Rough figures, taken from calculations and perturbed at random

crystal, symmetry, case, method, remark, result
ZrO2, P21/c, "Ru migration by the interstitial mechanism, monoclinic, charge +1, unpaired electrons: 1", approximate r²SCAN, -, migration barrier in the (1 0 0) plane 3.25 eV
monoclinic HfO2, P21/c, Ta on Hf's site next to interstitial N, approximate HSE06, Ta_Hf–N_i can rearrange into a lower defect, (3-/4-) charge transition level above the VBM 5.1 eV